## Ba3Sr2Li5P5O20 (space group P21)
ML-r2SCAN results
electronic part of the relative permittivity (εel): 2.7

## SrAg2CrF8 (space group No. 10)
ML-r2SCAN+U results
plasma frequency: 0.6 eV

## Rb2TlYF6 (space group No. 4)
ML-r2SCAN results
me*: 1.0 m0

## La2ScZn9Ga9 (space group Cm)
ML-r2SCAN results
ρ(300 K): 30 μΩ·cm

## amorphous Sc68Si29La3 oxynitride with 16% N
ML-r2SCAN results
remark: a learned potential made the glass
E_form: -3.1 eV per atom

## CeNiSb (space group No. 216), (110) slab
ML-r2SCAN results
WF: 3.1 eV

## SeAt3 (space group No. 12)
ML-r2SCAN+rVV10 results
me*: 0.5 m0

## Ge3Ir2Se3 (space group R-3), Au on Se's site, in the growth that favours it most
ML-r2SCAN with HSE06 band edges results
remark: further charges may be stable
ΔHf (EF = E_VBM + Eg/2): 1.4 eV

## Cd3ZnS4 (space group No. 121), (001) slab
ML-r2SCAN results
VBM depth below vacuum: 5.9 eV

## β-Al0.75In0.5Ga0.75O3/β-(Al0.25Ga0.75)2O3 heterostructure, (010) orientation, at the in-plane lattice constant of β-AlIn0.25Ga0.75O3
an ML model of a dielectric-dependent hybrid + SOC results
remark: this method failed a lab check
VBM of β-Al0.75In0.5Ga0.75O3 relative to β-Al0.5Ga1.5O3: 0.0 eV

## C13H9N3O2 (space group No. 4)
ML-HSE06 results
predicted electronic band gap: 3.0 eV

## Fr4BiSb3 (space group No. 4), (10-1) slab
ML-r2SCAN results
VBM depth below vacuum: 2.3 eV

## tantalum silicon lanthanum oxide glass (Si/(Ta+Si+La) = 0.17, La/(Ta+Si+La) = 0.07)
ML-r2SCAN+rVV10 results
remark: a learned potential made the glass
E_form: -3.1 eV per atom

## SrNi3Ti4O12 (space group No. 204)
ML-r2SCAN+U results
bulk modulus: 224 GPa

## Cu2Ru3S8 (space group C2/m)
ML-HSE06 results
predicted electronic band gap: 0.0 eV

## Pr2Ni (space group No. 175)
ML-r2SCAN results
shear modulus of elasticity: 12 GPa

## Ba2WF7 (space group No. 14)
ML-r2SCAN+U results
bulk modulus: 54 GPa

## ZnCo3Ni2Rh (space group No. 225), vacancy-mediated Zn self-diffusion, path: the easiest
ML-r2SCAN on a learned potential's paths results
diffusion barrier: 1.0 eV

## BiTeBr (space group No. 136)
ML-r2SCAN results
ion-clamped dielectric constant (r²SCAN): 11

## Hg2Pd (space group No. 139), (116) slab
ML-r2SCAN results
WF: 4.4 eV

## In5SiAsS7 (space group No. 4), (100) slab
ML-r2SCAN results
surface energy σ: 0.2 J/m2

## CaMgGeH4I4 (space group P1)
ML-r2SCAN results
bulk modulus: 9 GPa

## C13H9AlBCl6N (space group No. 2), neutral Cl vacancy (V_Cl), Cl-rich
ML-r2SCAN+rVV10 results
formation energy: 3.6 eV

## PbGeSe2 (space group No. 160), I-on-Se substitution (I_Se)
ML-r2SCAN+rVV10 with HSE06 band edges results
remark: further charges may be stable
(0/1-) defect level above the top of the valence band: 0.6 eV

## 1L-GaSe in contact with gold(100)
ML-r2SCAN+rVV10 with HSE06 band edges results
remark: this method failed a lab check
n-SBH: 1.0 eV

## Pd alloyed with Ca (T = 600 K)
ML-r2SCAN results
free energy of grain boundary segregation: -0.6 eV

## Sc (space group No. 194), dilute Sb dopant
ML-r2SCAN results
heat of solution ΔH_sol from the pure element: -2.1 eV

## magnesium(0001)/X1 oxyorthosilicate-type lanthanum oxyorthosilicate (−101)
ML-r2SCAN+rVV10 results
remark: this method failed a lab check
work of separation: 0.7 J/m2

## Na0.5Ag0.5Ta0.5Nb0.5O3/YLuO3 heterostructure, (001) orientation, at the in-plane lattice constant of LaAlO3
an ML model of a dielectric-dependent hybrid + SOC results
remark: this method failed a lab check
CBM of YLuO3 relative to Na0.5Ag0.5Ta0.5Nb0.5O3: 3.5 eV

## EuY2Te4 (space group P2/m)
ML-r2SCAN+rVV10 results
plasma frequency: 0.5 eV

## Ca(OH)Br (space group No. 186)
ML-r2SCAN results
remark: without LO-TO splitting
highest-frequency Γ mode without LO–TO splitting: 3738 cm⁻¹

## AlHfLaON glass (17.9 at.% Al, 14.3 at.% Hf, 7.6 at.% La, 47 at.% O and 13.2 at.% N)
ML-r2SCAN+rVV10 results
remark: a learned potential made the glass
E: 131 GPa